* amorphous W71Ti18Zn11 oxide: ML-r2SCAN with HSE06's shift (remark: a learned potential made the glass; this method failed a lab check) predicted Tauc gap 4.08 eV
* cubic beryllium oxide (F-43m), lithium incorporated on the beryllium sublattice: ML-r2SCAN with HSE06 band edges (remark: further charges may be stable) (-/0) charge transition level above the VBM 1.72 eV